Surrogate-model predictions

F-43m YPtSb(110) on P-4m2 InGaP2(112) [zincblende (110)] by ML-predicted r2SCAN+rVV10 => interfacial work of separation 1.26 J/m²